Surrogate-model predictions

With ML-predicted HSE06, we obtain for the Ca_La-Li_i pair in hexagonal La2O3 in P-3m1 a pair binding energy (Ca_La(-1) + Li_i(-1) → Ca_La–Li_i(-2)) of 0.07 eV.

With estimated HSE06, we obtain for P_N bound to a nearest-neighbour N vacancy carrying total charge +3 in wurtzite AlN a migration enthalpy of 3.19 eV.